Compound; Symmetry; Case; Method; Remark; Result
ClGaS; P3̄m1; -; ML-r2SCAN+rVV10; -; electron effective mass 0.42 m_e
VSn₂/AlAs(001) metal-semiconductor junction; -; -; ML-r2SCAN with HSE06 band edges; this method failed a lab check; electron barrier 1.01 eV
Ba₂F₈KSb; Fmm2; -; ML-rev-vdW-DF2; -; estimated band gap 4.73 eV
CaCdO₂; P4/mmm; calcium vacancy diffusion, ion charge: 2, path: the easiest; ML-HSE06 on a learned potential's paths; -; migration barrier 1.84 eV
a-Ga₀.₅₃Si₀.₄₇O₁.₇₃₅; -; -; ML-r2SCAN+rVV10; a learned potential made the glass; Young's modulus 73 GPa
CeGe₂N₄; R3̄m; -; ML-DFT-r2SCAN; -; electronic permittivity by r2SCAN 7.72
BiS₄V; I4₁/a; vanadium-on-bismuth antisite defect, in the growth that favours it most; ML-r2SCAN with HSE06 band edges; further charges may be stable; formation energy with Fermi level in mid gap 1.21 eV
dicesium potassium hexacyanoferrate(III); P2₁/c; -; ML-DFT-r2SCAN; without LO-TO splitting; highest zone-center phonon 2200 cm-1
Ni2GeS12F3; P-1; -; ML-r2SCAN+rVV10; -; electron effective mass 7.1 m_e
a-Sn₀.₁₂Ge₀.₁₉Te₀.₅₂S₀.₁₇; -; -; ML-r2SCAN with HSE06's shift; "a learned potential made the glass; this method failed a lab check"; estimated Tauc gap 0.52 eV
Rh₃Ir deposited on amorphous ZrO₂, with 4.5 O/nm² at the interface; -; -; ML-DFT-r2SCAN; a learned potential made the glass; unrelaxed work of separation 2.12 J/m²
β-Al0.5In0.25Ga1.25O3/β-Al1.5In0.5O3 on β-AlGaO3(001); -; -; an ML model of a dielectric-dependent hybrid + spin-orbit coupling; this method failed a lab check; electron barrier from the first layer into the second 0.59 eV
BaMgSnS4; Fdd2; Si on Sn's site; ML-r2SCAN+rVV10 with HSE06 band edges; further charges may be stable; transition level above valence band (+1/0) 0.44 eV
cubic RbF(100) on top of fcc Cu(111), coincidence cell 3; -; -; ML-r2SCAN+rVV10; this method failed a lab check; work of separation 0.47 J/m²
SrCa3Ag4; Pmm2; -; ML-DFT-r2SCAN; -; shear modulus 15.2 GPa
Al0.3125Ga0.6875Sb/InAs0.25P0.75 on InP(001); -; -; ML-HSE06 + spin-orbit coupling; this method failed a lab check; electron barrier from the first layer into the second -0.73 eV